Estimated by a model fitted to DFT

We ran surrogate r2SCAN+rVV10 on Fm-3m NbC(100) on P6/mmm YCu5(0001) and found that its work of interfacial separation is 2.5 J m⁻².
When I4/mmm In(101) on Fd-3m Ag2MoO4(111) is calculated with surrogate r2SCAN+rVV10 (remark: this method failed a lab check: work of separation), the work of interfacial separation is 0.9 J m⁻².
When Pm-3m SrMg(110) on Im-3m Ta(100) is calculated with surrogate r2SCAN+rVV10, the work of interfacial separation is 2 J m⁻².
When a film of tetragonal Cr₅B₃(101) on cubic BaMoO₃(110) is calculated with surrogate r2SCAN+rVV10, the work of interfacial separation is 3 J m⁻².
We ran surrogate r2SCAN+rVV10 on a film of cubic CoSi(100) on hexagonal GaN(101̄0) (remark: this method failed a lab check: work of separation) and found that its work of interfacial separation is 2.1 J m⁻².
When F-43m NiMnSb(110) on Fd-3m Ge(100) is calculated with surrogate r2SCAN+rVV10 (remark: this method failed a lab check: work of separation), the work of interfacial separation is 2 J m⁻².
We ran surrogate r2SCAN+rVV10 on Fd-3m LaMg2(111) on Pm-3m RuAl(100) and found that its work of interfacial separation is 4.2 J m⁻².
We ran surrogate r2SCAN+rVV10 on Fm-3m DyH2(111) on R-3m KNdS2(0001) (remark: this method failed a lab check: work of separation) and found that its work of interfacial separation is 0.2 J m⁻².
When a film of tetragonal Si₃Ge(110) [diamond structure (100)] on orthorhombic MoO₃(100) is calculated with surrogate r2SCAN+rVV10, the work of interfacial separation is 2 J m⁻².
We ran surrogate r2SCAN+rVV10 on Fd-3m Si(100) on P-31m PbSb2O6(10-12) and found that its work of interfacial separation is 2.5 J m⁻².
We ran surrogate r2SCAN+rVV10 on a film of 1T'-MoTe₂(001) on orthorhombic SnS(100) (remark: this method failed a lab check: work of separation) and found that its work of interfacial separation is 0.4 J m⁻².
We ran surrogate r2SCAN+rVV10 on a film of monoclinic MoO₂(010) on tetragonal Mo₅Si₃(110) and found that its work of interfacial separation is 2.8 J m⁻².
When Fm-3m Cu(111) on Fm-3m LiI(100) is calculated with surrogate r2SCAN+rVV10 (remark: this method failed a lab check: work of separation), the work of interfacial separation is 0.5 J m⁻².
When a film of ε-Cu₁₅Si₄(110) on cubic AlP(110) is calculated with surrogate r2SCAN+rVV10 (remark: this method failed a lab check: work of separation), the work of interfacial separation is 1.8 J m⁻².
When a film of MAX-phase Zr₂InN(0001) on cubic V₃Sn(100) is calculated with surrogate r2SCAN+rVV10, the work of interfacial separation is 3.7 J m⁻².
We ran surrogate r2SCAN+rVV10 on Pb(001) deposited on Ti-terminated Ti₃AlC₂(0001) (remark: this method has passed no lab check, and failed one on pairs that react) and found that its work of separation (WoS) is 2.5 J m⁻².
We ran surrogate r2SCAN+rVV10 on P4/mmm CoPt(100) on R-3m Sr3P2O8(01-12) (remark: this method failed a lab check: work of separation) and found that its work of interfacial separation is 0.8 J m⁻².
We ran surrogate r2SCAN+rVV10 on a film of monoclinic Ta₂O₅(111) on cubic CdF₂(111) and found that its work of interfacial separation is 1.3 J m⁻².
We ran surrogate r2SCAN+rVV10 on a film of Ruddlesden-Popper Ba₂ZrS₄(001) on SiO₂(110) [I4̄2d] and found that its work of interfacial separation is 1.8 J m⁻².
We ran surrogate r2SCAN+rVV10 on a film of hexagonal AgCoO₂(101̄0) on cubic SrF₂(110) and found that its work of interfacial separation is 0.6 J m⁻².
We ran surrogate r2SCAN+rVV10 on a film of hexagonal V₂AlC(0001) on cubic Mo₃Ge(100) and found that its work of interfacial separation is 4.9 J m⁻².
When Fm-3m Au(110) on P63/mcm Hf5Si3(10-11) is calculated with surrogate r2SCAN+rVV10, the work of interfacial separation is 3.8 J m⁻².
When a film of orthorhombic CsPbBr₃(010) on tetragonal Ba₂SnO₄(001) is calculated with surrogate r2SCAN+rVV10, the work of interfacial separation is 0.7 J m⁻².
When a film of hexagonal Cd(101̄0) on Heusler Co₂FeSi(110) is calculated with surrogate r2SCAN+rVV10, the work of interfacial separation is 2.2 J m⁻².